PbSb₂O₆ (0001) surface (space group No. 162) by ML-r²SCAN → IP 5.93 eV
CsKCrO4 (space group P21/m), (101) surface by ML-r²SCAN → IP 5.68 eV
LiAgPuO₄ (110) surface (space group No. 74) by ML-r²SCAN → IP 5.43 eV
Zn₃PbCl₈ (21̄1) surface (space group No. 2) by ML-r²SCAN → IP 7.67 eV